Machine-learning estimates, not calculations

{"formula": "β-Ga2O3", "sg": "C2/m", "case": "Li on Ga's site next to interstitial O", "xc": "estimated HSE06", "remark": "shallow levels aren't counted", "E(+1/0) - E_VBM [eV]": 1.24}
{"formula": "ferroelectric orthorhombic HfO2", "case": "Mg_Hf–Lu_Hf center", "xc": "ML-estimated HSE06", "remark": "shallow levels aren't counted", "E(−1/−3) - E_VBM [eV]": 1.57}
{"formula": "alpha-Al2O3", "case": "W_Al–La_Al center", "xc": "ML-HSE06", "complex binding energy (isolated defects minus complex) for La_Al^{0} + W_Al^{-1} → (La_Al-W_Al)^{-1} [eV]": 0.47}
{"formula": "ZnGaInO4", "sg": "P2/m", "case": "Be_Zn–Be_In center, ordered alloy structure", "xc": "ML-HSE06", "remark": "shallow levels aren't counted", "E(+2/+1) - E_VBM [eV]": 0.16}
{"formula": "zinc-blende Si0.5Ge0.5", "sg": "F-43m", "case": "Cr_i–V_Ge center, ordered alloy structure", "xc": "ML-predicted HSE06", "remark": "shallow levels aren't counted", "E(−1/−2) - E_VBM [eV]": 0.93}
{"formula": "h-BN", "sg": "P63/mmc", "case": "P on N's site next to Zn on B's site", "xc": "ML-HSE06", "remark": "shallow levels aren't counted", "E(+2/+1) - E_VBM [eV]": 0.97}
{"formula": "wurtzite AlN", "sg": "P63mc", "case": "Be on Al's site next to W on Al's site", "xc": "ML-predicted HSE06", "remark": "shallow levels aren't counted", "E_CBM - E(−1/−2) [eV]": 0.19}
{"formula": "monoclinic ZrO2", "case": "Cl_i–Se_O center", "xc": "ML-predicted HSE06", "remark": "shallow levels aren't counted", "E(+1/0) - E_VBM [eV]": 2.56}